Estimated by a model fitted to DFT

- fcc Cu(100)/monoclinic Nb2Se3(10-1) interface: estimated r2SCAN+rVV10 work of interfacial separation 1.4 J/m^2
- P-3m1 Pr2O2Se(01-11) on Pnma Sb2S3(101): estimated r2SCAN+rVV10 work of interfacial separation 0.61 J/m^2
- face-centered cubic Pt(111)/trigonal Ti3O(10-11) interface: estimated r2SCAN+rVV10 work of interfacial separation 5.94 J/m^2
- cubic Sc3InN(100)/tetragonal Nb4N5(001) interface: estimated r2SCAN+rVV10 work of interfacial separation 4.09 J/m^2
- I4/mmm TaNi2(001) on C2/m Ni3Sn4(001): estimated r2SCAN+rVV10 work of interfacial separation 3.15 J/m^2
- BaO(110) (rock salt type) with a CuPd(110) overlayer: estimated r2SCAN+rVV10 (remark: this method failed a lab check: a work of adhesion's change between two substrates) work of separation (WoS) 1.36 J/m^2
- I4/mcm Ta5Si3(110) on I41/amd Sn(110): estimated r2SCAN+rVV10 work of interfacial separation 2.95 J/m^2
- cubic Si(110)/tetragonal InGaP2(001) [zincblende (100)] interface: estimated r2SCAN+rVV10 work of interfacial separation 1.82 J/m^2
- WSi2(101) (molybdenum disilicide type) with a Fe(110) overlayer: estimated r2SCAN+rVV10 (remark: this method has passed no lab check, and failed one on pairs that react) work of separation (WoS) 4.29 J/m^2
- Pm-3m SrTl(110) on R3m ZrCl2(0001): estimated r2SCAN+rVV10 (remark: this method failed a lab check: work of separation) work of interfacial separation 0.27 J/m^2
- tetragonal YB4(100)/orthorhombic PtGe(011) interface: estimated r2SCAN+rVV10 work of interfacial separation 2.34 J/m^2
- cubic ZnGa2O4(100)/hexagonal YCuO2(11-22) interface: estimated r2SCAN+rVV10 work of interfacial separation 2.16 J/m^2
- B2 NdZn(111)/rhombohedral ZnTiO3(0001) interface: estimated r2SCAN+rVV10 (remark: this method failed a lab check: work of separation) work of interfacial separation 2.74 J/m^2
- Pm-3m LaPb3(110) on P41212 SiO2(100): estimated r2SCAN+rVV10 (remark: this method failed a lab check: work of separation) work of interfacial separation 2.46 J/m^2
- tetragonal Ir3Si(001)/A15 W(110) interface: estimated r2SCAN+rVV10 work of interfacial separation 6.02 J/m^2
- tetragonal TaO2(101)/rhombohedral B6P(0001) interface: estimated r2SCAN+rVV10 (remark: this method failed a lab check: work of separation) work of interfacial separation 3.48 J/m^2